# Approximate values from a learned model for possibly hypothetical materials (not first-principles results)

[ML-r2SCAN+U] Tl2Fe2Cl7 (Imma), (110) surface: valence band maximum below the vacuum level = 6.60 eV
[ML-r2SCAN+rVV10] Ca2CuN2 (I4/mmm), (110) surface: electron work function = 3.56 eV
[ML-r2SCAN] Pd4AlSi (No. 26), (010)-oriented surface: electron work function = 4.57 eV
[ML-r2SCAN] ErPS (No. 62), (101)-oriented surface, from the bulk band edges (remark: 4f levels left out): valence band maximum below the vacuum level = 4.18 eV
[ML-PBEsol with spin–orbit coupling] PtTe (No. 194): electrical resistivity at 300 K = 22.4 μΩ·cm
[ML-r2SCAN+rVV10] lithium iodide (No. 129): conduction-band effective mass = 0.38 m₀
[ML-HSE06 with spin–orbit coupling] interface of Ge with Al0.125Ga0.875As0.6875Sb0.3125 grown on Si0.75Ge0.25(001) (remark: this method failed a lab check): valence band offset (Ge relative to Al0.125Ga0.875As0.6875Sb0.3125) = 0.19 eV
[ML-r2SCAN] BaPt2Sb2 (No. 129), (102)-oriented surface: surface formation energy = 0.64 J/m^2
[ML-r2SCAN+rVV10] a-Si18Sb12Se70 (at.%) (remark: a learned potential made the glass): density = 4.02 g/cm3
[an ML model of a dielectric-dependent hybrid with spin–orbit coupling] interface of PbHf0.75Sn0.25O3 with SrSnO3 grown on SrTiO3(001) (remark: this method failed a lab check): conduction band offset (SrSnO3 relative to PbHf0.75Sn0.25O3) = 0.09 eV
[ML-r2SCAN+rVV10 with HSE06 band edges] orthorhombic BiF3(101)/orthorhombic FeSe2(001) stack: valence band offset (BiF3 relative to FeSe2) = -3.63 eV
[ML-PBEsol] Ti4Ta5C6 (No. 8): bulk modulus K = 242 GPa